Estimates for ideal, clean interfaces

| Compound | Theory | Remark | Work of separation W_sep [J/m²] |
|---|---|---|---|
| hexagonal Mn₅Ge₃(10-10) deposited on SiC(110) [F-43m] | estimated r2SCAN+rVV10 | this method failed a lab check: work of separation | 2.46 |
| cubic BeS(110) deposited on cubic BaS(100) | estimated r2SCAN+rVV10 | - | 0.4 |
| C2/m TaSb2(20-1) on C2/m TaAs2(20-1) | estimated r2SCAN+rVV10 | - | 1.23 |
| orthorhombic BaPd(010) deposited on SiO₂(001) [P4₁2₁2] | estimated r2SCAN+rVV10 | this method failed a lab check: work of separation | 2.08 |
| hexagonal NbN(10-10) deposited on orthorhombic Ru₂Si(010) | estimated r2SCAN+rVV10 | - | 3.03 |
| rhombohedral NiS(10-11) deposited on hexagonal LaGa₂(0001) | estimated r2SCAN+rVV10 | - | 3.24 |
| tetragonal Sn(101) deposited on cubic ScPt₃(111) | estimated r2SCAN+rVV10 | - | 2.58 |
| P-3m1 SnS2(0001) on C2/c BeP2(11-1) | estimated r2SCAN+rVV10 | - | 0.27 |
| cubic PrB₆(111) deposited on hexagonal WC(10-11) | estimated r2SCAN+rVV10 | - | 3.1 |
| F-43m BeTe(100) on I-42d CdSnP2(100) | estimated r2SCAN+rVV10 | - | 0.8 |
| tetragonal Nb₅Se₄(110) deposited on monoclinic Nb₂Se₃(10-1) | estimated r2SCAN+rVV10 | - | 0.52 |
| Li(110) on CaO(001) (rock salt structure) | estimated r2SCAN+rVV10 | this method failed a lab check: a work of adhesion's change between two substrates | 0.72 |
| hexagonal CaAgP(0001) deposited on rhombohedral MgAl₂Se₄(0001) | estimated r2SCAN+rVV10 | - | 0.36 |
| tetragonal Pr₂O₂Te(103) deposited on zinc-blende ZnTe(110) | estimated r2SCAN+rVV10 | - | 0.52 |
| orthorhombic ScSi(010) deposited on rhombohedral LaCuO₃(11-20) | estimated r2SCAN+rVV10 | - | 4.11 |
| hcp Tl(10-11) deposited on trigonal MgCl₂(0001) | estimated r2SCAN+rVV10 | this method failed a lab check: work of separation | 0.24 |
| P63/mmc Be(10-10) on P6/mmm YB2(11-20) | estimated r2SCAN+rVV10 | - | 2.73 |
| orthorhombic Ru₅Si₃(110) deposited on L10 NbIr(110) | estimated r2SCAN+rVV10 | - | 5.74 |
| tetragonal YSi₂(103) deposited on fcc Ac(110) | estimated r2SCAN+rVV10 | - | 1.71 |
| P-421c Pd4S(001) on P4/mmm TiAl(110) | estimated r2SCAN+rVV10 | - | 4.33 |
| MoSi2-type TaNi₂(001) deposited on rhombohedral NaRhO₂(10-14) | estimated r2SCAN+rVV10 | this method failed a lab check: work of separation | 3.35 |
| CsCl-type NdCd(111) deposited on cubic BaO(100) | estimated r2SCAN+rVV10 | this method failed a lab check: work of separation | 1.04 |
| orthorhombic OsAs₂(010) deposited on cubic ZnS(110) | estimated r2SCAN+rVV10 | - | 1.34 |
| hexagonal NiSb(10-10) deposited on orthorhombic ZnSiN₂(010) | estimated r2SCAN+rVV10 | this method failed a lab check: work of separation | 0.75 |
| L12 VRh₃(110) deposited on tetragonal SnO₂(100) | estimated r2SCAN+rVV10 | this method failed a lab check: work of separation | 2.98 |
| CuAu(101) on top of LaInO₃(010) | estimated r2SCAN+rVV10 | this method failed a lab check: a work of adhesion's change between two substrates | 1.67 |
| F-43m ScPtSb(110) on Pnma YScO3(100) | estimated r2SCAN+rVV10 | - | 1.26 |
| Cmc21 Sr2Nb2O7(010) on R-3m NaHF2(01-12) | estimated r2SCAN+rVV10 | - | 0.55 |
| Pnma ZrGe(001) on Pm-3m FeCo(110) | estimated r2SCAN+rVV10 | - | 3.13 |
| bcc Na(111) deposited on orthorhombic RuP₂(001) | estimated r2SCAN+rVV10 | this method failed a lab check: work of separation | 1.6 |
| P6/mmm LaGa2(10-12) on I-42d MgGeAs2(001) | estimated r2SCAN+rVV10 | this method failed a lab check: work of separation | 2.06 |
| rutile RuO₂(100) deposited on tetragonal TaMoN(001) | estimated r2SCAN+rVV10 | - | 2.71 |